Crystal	Space group	System	Theory	Result
Ca3RhZn3	C2/m	-	ML-r²SCAN	maximum Drude plasma frequency 3.73 eV
K3Ta2Cu9Cl3O11	Pm	-	ML-r²SCAN	phonon zero-point energy EZP 49.0 meV atom⁻¹
AlSn2B3S8	Fmm2	-	ML-r2SCAN+rVV10 and r2SCAN	hole–LO-phonon Fröhlich coupling αh 2.10
Fe3Pd5	P4/mmm	(100) surface	ML-r²SCAN	direction-averaged surface stress (tensile positive) 1.44 N/m